Machine-learning estimates for known or invented materials (not simulated directly)

compound & theory & remark & Schottky barrier to the conduction band [eV] \\
\hline
fluorite-type NiSi2 (111) contact on antifluorite K2S (111) & ML-r2SCAN+rVV10 with HSE06 band edges & this method failed a lab check & 1.95 \\
Fd-3m YRh2(100) on I23 Bi12SiO20(100) & ML-r2SCAN+rVV10 with HSE06 band edges & this method failed a lab check & 0.75 \\
P63/mmc WB2(0001) on Fm-3m LiF(100) & ML-r2SCAN+rVV10 with HSE06 band edges & this method failed a lab check & 5.51 \\
tetragonal NbP (001) contact on cubic CdS (110) & ML-r2SCAN+rVV10 with HSE06 band edges & this method failed a lab check & 0.17 \\
δ-NbN (100) contact on tetragonal AgAlS2 (110) & ML-r2SCAN+rVV10 with HSE06 band edges & this method failed a lab check & 1.20 \\
fcc Au (100) contact on orthorhombic KAuO2 (010) & ML-r2SCAN+rVV10 with HSE06 band edges & this method failed a lab check & 1.92 \\
C2/c Cu6Sn5(100) on Fm-3m RbI(110) & ML-r2SCAN+rVV10 with HSE06 band edges & this method failed a lab check & 2.09 \\
hexagonal V2AlC (0001) contact on GeC2N4 (100) (Pn-3m) & ML-r2SCAN+rVV10 with HSE06 band edges & this method failed a lab check & 2.24 \\
CsCl-type SmRh (100) contact on monoclinic Bi2SiO5 (010), lattice match 2 & ML-r2SCAN+rVV10 with HSE06 band edges & this method failed a lab check; 4f levels left out & 0.94 \\
orthorhombic Hf3AlN (001) contact on Ruddlesden-Popper Ba2ZrS4 (001) & ML-r2SCAN+rVV10 with HSE06 band edges & this method failed a lab check & -0.98 \\
tetragonal NbAs (001) contact on rhombohedral CuGaO2 (01-12) & ML-r2SCAN+rVV10 with HSE06 band edges & this method failed a lab check & 0.83 \\
I41/amd Mo2N(001) on P-3m1 La2O3(0001) & ML-r2SCAN+rVV10 with HSE06 band edges & this method failed a lab check & 1.53 \\
P6/mmm YB2(11-20) on P-6m2 InSe(0001) & ML-r2SCAN+rVV10 with HSE06 band edges & this method failed a lab check & 0.30 \\
C2/c Cu6Sn5(110) on I-42m Cu2HgGeS4(110) & ML-r2SCAN+rVV10 with HSE06 band edges & this method failed a lab check & 0.35 \\
cubic LaSe (100) contact on emplectite BiCuS2 (100) & ML-r2SCAN+rVV10 with HSE06 band edges & this method failed a lab check & 0.15 \\
I4/m Nb4N5(001) on F-43m BeS(110) & ML-r2SCAN+rVV10 with HSE06 band edges & this method failed a lab check & 1.39 \\